Estimated by a model fitted to DFT

surrogate r²SCAN+rVV10 run on TaB₂(10-11) [P6/mmm]/ZnTe(111)B [F-43m] interface (remark: this method failed a lab check: work of separation) finished: work of separation = 0.74 J/m²
surrogate r²SCAN+rVV10 run on HgCdO₂(100) [C2/m]/V₂O₅(001) [P2₁/m] interface finished: work of separation = 0.55 J/m²
surrogate r²SCAN+rVV10 run on MgF₂(100) [P4₂/mnm]/SiC(110) [F-43m] interface finished: work of separation = 0.98 J/m²
surrogate r²SCAN+rVV10 run on Pd(001) on Ti-ended Ti2GaC(0001) (211 MAX structure) (remark: this method has passed no lab check, and failed one on pairs that react) finished: work of separation = 5.74 J/m²
surrogate r²SCAN+rVV10 run on Cu(110) [Fm-3m]/Ir(110) [Fm-3m] interface finished: work of separation = 4.26 J/m²
surrogate r²SCAN+rVV10 run on La(111) on SiO2(101) (α-cristobalite structure) (remark: this method failed a lab check: a work of adhesion's change between two substrates) finished: work of separation = 0.34 J/m²
surrogate r²SCAN+rVV10 run on MoB(001) [I4₁/amd]/HfGe₂(021) [Cmcm] interface finished: work of separation = 2.47 J/m²
surrogate r²SCAN+rVV10 run on TaN(11-20) [P-6m2]/SrTl(110) [Pm-3m] interface finished: work of separation = 2.28 J/m²
surrogate r²SCAN+rVV10 run on CoSn(20-21) [P6/mmm]/Lu(0001) [P6₃/mmc] interface finished: work of separation = 3.2 J/m²
surrogate r²SCAN+rVV10 run on YSF(10-10) [P6₃/mmc]/NdS₂(100) [P2₁/c] interface finished: work of separation = 0.75 J/m²
surrogate r²SCAN+rVV10 run on ZnGeN₂(010) [Pna2₁]/ScAl₃N₄(010) [Cm] [wurtzite (11-20)] interface finished: work of separation = 4.29 J/m²
surrogate r²SCAN+rVV10 run on LaLuO₃(100) [Pnma]/CaZrO₃(100) [Pnma] interface finished: work of separation = 2.99 J/m²
surrogate r²SCAN+rVV10 run on BaBiO₃(10-1) [C2/m]/YTaO₄(010) [P2/c] interface finished: work of separation = 1 J/m²
surrogate r²SCAN+rVV10 run on Ag₃Sn(100) [Pmmn]/BiCuS₂(001) [Pnma] interface (remark: this method failed a lab check: work of separation) finished: work of separation = 0.79 J/m²
surrogate r²SCAN+rVV10 run on Sc₂C(10-10) [P-3m1]/Bi(0001) [R-3m] interface finished: work of separation = 1.66 J/m²
surrogate r²SCAN+rVV10 run on Ir₂Si(001) [Pnma]/RbTmS₂(10-11) [R-3m] interface (remark: this method failed a lab check: work of separation) finished: work of separation = 1.04 J/m²
surrogate r²SCAN+rVV10 run on Ta₃AlC₂(0001) [P6₃/mmc]/ScRh₃(110) [Pm-3m] interface finished: work of separation = 5.61 J/m²
surrogate r²SCAN+rVV10 run on Pd₄S(110) [P-42₁c]/ZrSe₃(001) [P2₁/m] interface (remark: this method failed a lab check: work of separation) finished: work of separation = 1.4 J/m²
surrogate r²SCAN+rVV10 run on ScSi(111) [Cmcm]/Mo₂N(001) [I4₁/amd] interface finished: work of separation = 3 J/m²
surrogate r²SCAN+rVV10 run on Y₂C₃(100) [I-43d]/ZnTe(100) [F-43m] interface (remark: this method failed a lab check: work of separation) finished: work of separation = 1.59 J/m²
surrogate r²SCAN+rVV10 run on P-3m1 CaCd2Sb2(0001) on F-43m GaP(100) finished: work of separation = 1.01 J/m²
surrogate r²SCAN+rVV10 run on Zr(0001) on B-terminated rhombohedral MoB2-structured MoB₂(0001) (remark: this method has passed no lab check, and failed one on pairs that react) finished: work of separation = 5.79 J/m²
surrogate r²SCAN+rVV10 run on MgSiN₂(100) [Pna2₁]/CuGaS₂(101) [I-42d] interface finished: work of separation = 1.42 J/m²
surrogate r²SCAN+rVV10 run on C2/m CuAl(11-2) on P4/nmm LaOBr(001) (remark: this method failed a lab check: work of separation) finished: work of separation = 0.32 J/m²
surrogate r²SCAN+rVV10 run on I4/mcm Cr5B3(001) on Pm-3n Mo3Si(100) finished: work of separation = 5.42 J/m²
surrogate r²SCAN+rVV10 run on P-6m2 WN(10-10) on P63/mmc Ru2B3(10-12) finished: work of separation = 2.52 J/m²
surrogate r²SCAN+rVV10 run on CsPbBr₃(010) [Pnma]/BiI₃(01-12) [R-3] interface finished: work of separation = 0.38 J/m²
surrogate r²SCAN+rVV10 run on I4/mmm HfH2(112) on P63/mmc Lu(10-10) finished: work of separation = 2.66 J/m²
surrogate r²SCAN+rVV10 run on VB(010) [Cmcm]/Ba₂SnO₄(001) [I4/mmm] interface (remark: this method failed a lab check: work of separation) finished: work of separation = 1.57 J/m²
surrogate r²SCAN+rVV10 run on Mo₂B(001) [I4/mcm]/BN(100) [F-43m] interface (remark: this method failed a lab check: work of separation) finished: work of separation = 4.47 J/m²
surrogate r²SCAN+rVV10 run on PdHg(110) [P4/mmm]/Ca₂SnO₄(010) [Pbam] interface (remark: this method failed a lab check: work of separation) finished: work of separation = 0.96 J/m²
surrogate r²SCAN+rVV10 run on FePt(100) [P4/mmm]/YFeO₃(100) [Pnma] interface (remark: this method failed a lab check: work of separation) finished: work of separation = 2.35 J/m²